Values estimated by a neural network.

[ML-r2SCAN] Hf3Pd2Cu in P4/mmm: imaginary part of the dielectric constant due to interband transitions at 0.75 eV = 56
[ML-r2SCAN] Hf3Sc2Zn2SbPt4 in Fm-3m: R(633 nm) = 48.5 %
[ML-r²SCAN+rVV10 shifted to the HSE06 gap] CaAu2SiTe4 in I222: static refractive index n(0) = 2.99
[ML-r2SCAN] TiNiB in Pnma: atomic volume = 10.4 Å³ per atom
[ML-r²SCAN+U shifted to the HSE06 gap] Y2Mn3SnSb6O24 in Imm2: direct absorption onset at α = 1 μm⁻¹ = 2.54 eV
[ML-r2SCAN] Ni3ZnGe2 in P6/mmm (remark: probably metallic, and in good metals electrons carry most of the heat): κph,min = 1.12 W/(m·K)
[ML-r²SCAN+rVV10] CsCaGeTe3 in P-31m: ρ_calc = 4.49 g cm⁻³
[ML-r²SCAN with HSE06 band edges] NiAs2/Ge (111) stack (remark: this method failed a lab check): p-type SBH = 0.00 eV